Within ML-DFT-r2SCAN, the dilute limit of Au doping in body-centered cubic aluminium is found to have a heat of solution from its element of -0.52 eV.
InSiTe5PbAu (P212121) was studied in ML-DFT-r2SCAN (remark: without LO-TO splitting), where its highest zone-center phonon equals 369 cm-1.
Within ML-r2SCAN+rVV10, Cs2CuNbS4 (Imm2) (at 300 K) is found to have an isotopically pure lattice thermal conductivity of 0.82 W/(m K).
Pd5AgSi(113) (No. 123) was studied in ML-DFT-PBEsol, where its surface energy equals 1.62 J/m2.
Within ML-r2SCAN with HSE06 band edges, Ti5Si3 on AlN(000-1) (remark: this method failed a lab check) is found to have an electron barrier of 2.50 eV.
Within ML-DFT-r2SCAN, ZnGaZrN3 (P21) is found to have a bulk modulus of 167 GPa.
Within ML-DFT-HSE06, Mg2Cr3TiS8(02-21) (No. 166) (from the bulk band edges) is found to have an ionization potential of 6.09 eV.
calcium thiosilicate (No. 4) (temperature: 300) was studied in ML-DFT-r2SCAN, where its mean lattice thermal conductivity with one isotope of each element at 300 K by the Boltzmann equation in r2SCAN equals 0.88 W/(m K).